Predictions of a model fitted to DFT for real and hypothetical materials (not first-principles results):

| Formula | Theory | Remark | Mass density [g/cm^3] |
|---|---|---|---|
| amorphous Sn18Ta16Sb14Se52 | ML-r²SCAN+rVV10 | a learned potential made the glass | 6.36 |
| amorphous Ge25Si30As9Se36 | ML-r²SCAN+rVV10 | a learned potential made the glass | 4.02 |
| amorphous Ge63Te16Se8S13 | ML-r²SCAN+rVV10 | a learned potential made the glass | 4.91 |
| amorphous (Ga2O3)0.732(MgO)0.214(La2O3)0.054 | ML-r²SCAN+rVV10 | a learned potential made the glass | 5.09 |
| amorphous Fe67Ge22Si11 | ML-DFT (r2SCAN) | a learned potential made the glass | 7.36 |
| amorphous Se91P9 oxide | ML-r²SCAN+rVV10 | a learned potential made the glass | 4.06 |
| amorphous (ZnO)0.553(Ga2O3)0.164(Ta2O5)0.151(SnO2)0.132 | ML-r²SCAN+rVV10 | a learned potential made the glass | 6.43 |
| amorphous (ZnO)0.525(GeO2)0.383(Ta2O5)0.049(Ga2O3)0.044 | ML-r²SCAN+rVV10 | a learned potential made the glass | 5.43 |
| amorphous (B2O3)0.61(Ta2O5)0.39 | ML-r²SCAN+rVV10 | a learned potential made the glass | 4.71 |
| amorphous Te44W44Pd12 oxide | ML-r²SCAN+rVV10 | a learned potential made the glass | 5.97 |
| amorphous Ge14Si21Sb25Te40 | ML-r²SCAN+rVV10 | a learned potential made the glass | 5.10 |
| amorphous (Ta2O5)0.91(Sc2O3)0.05(La2O3)0.04 | ML-r²SCAN+rVV10 | a learned potential made the glass | 7.38 |
| amorphous (In2O3)0.35(SnO2)0.448(ZnO)0.154(Ga2O3)0.049 | ML-r²SCAN+rVV10 | a learned potential made the glass | 6.60 |
| amorphous Zn69Zr19Ga12 oxide | ML-r²SCAN+rVV10 | a learned potential made the glass | 5.47 |
| amorphous Ge37Se53S10 | ML-r²SCAN+rVV10 | a learned potential made the glass | 4.11 |
| amorphous Si0.73La0.14Mg0.13O1.494N0.204 | ML-r²SCAN+rVV10 | a learned potential made the glass | 3.22 |